{"compound": "Pm-3m FeCo(110) contact on Cmc21 SrBi2Ta2O9(110)", "method": "ML-r2SCAN+rVV10 with HSE06 band edges", "remark": "this method failed a lab check", "electron Schottky barrier [eV]": 0.51}
{"compound": "Fm-3m Ag(111) contact on Pnma PrScO3(100)", "method": "ML-r2SCAN+rVV10 with HSE06 band edges", "remark": "this method failed a lab check; 4f levels left out", "electron Schottky barrier [eV]": 2.63}
{"compound": "Fm-3m HoAs(100) on P63/mmc BN(0001)", "method": "ML-r2SCAN+rVV10 with HSE06 band edges", "remark": "this method failed a lab check; 4f levels left out", "electron Schottky barrier [eV]": 2.54}
{"compound": "I41/amd Mo2N(101) contact on R-3c Al2O3(11-23), coincidence cell 2", "method": "ML-r2SCAN+rVV10 with HSE06 band edges", "remark": "this method failed a lab check", "electron Schottky barrier [eV]": 3.89}
{"compound": "P6/mmm HfB2(11-20) contact on I4/mmm Sr4P2O(001), coincidence cell 3", "method": "ML-r2SCAN+rVV10 with HSE06 band edges", "remark": "this method failed a lab check", "electron Schottky barrier [eV]": 0.41}
{"compound": "Pm-3n V3Sb(111) contact on F-43m ZnS(111)A, coincidence cell 3", "method": "ML-r2SCAN+rVV10 with HSE06 band edges", "remark": "this method failed a lab check", "electron Schottky barrier [eV]": 1.24}
{"compound": "Im-3m Nb(110) contact on Pnma SrSnO3(010)", "method": "ML-r2SCAN+rVV10 with HSE06 band edges", "remark": "this method failed a lab check", "electron Schottky barrier [eV]": -0.04}
{"compound": "Im-3m Fe(100) contact on F-43m AlAs(110)", "method": "ML-r2SCAN+rVV10 with HSE06 band edges", "remark": "this method failed a lab check", "electron Schottky barrier [eV]": 0.85}
{"compound": "Fm-3m ScAs(100) contact on R-3m KNdTe2(0001)", "method": "ML-r2SCAN+rVV10 with HSE06 band edges", "remark": "this method failed a lab check; 4f levels left out", "electron Schottky barrier [eV]": 1.92}
{"compound": "Fm-3m Al(110) on R-3m GeSb2Te4(0001)", "method": "ML-r2SCAN+rVV10 with HSE06 band edges", "remark": "this method failed a lab check", "electron Schottky barrier [eV]": -0.13}
{"compound": "P63/mmc Ru(0001) contact on Pnnm In4Te3(100)", "method": "ML-r2SCAN+rVV10 with HSE06 band edges", "remark": "this method failed a lab check", "electron Schottky barrier [eV]": -0.02}
{"compound": "Pm-3m AuZn(100) contact on Pmc21 AlGaN2(100) [wurtzite (11-20)]", "method": "ML-r2SCAN+rVV10 with HSE06 band edges", "remark": "this method failed a lab check", "electron Schottky barrier [eV]": 2.04}